Rough figures, taken from calculations and perturbed at random

At the approximate HSE06 hybrid DFT level, a Mg substitutional on Hf neighboring an O vacancy (Mg_{Hf}–V_{O}) in monoclinic hafnium oxide [P21/c, monoclinic] (remark: the host may rearrange around Mg_Hf–v_O(+2)) shows a transition level above valence band (+2/0) of 0.79 eV.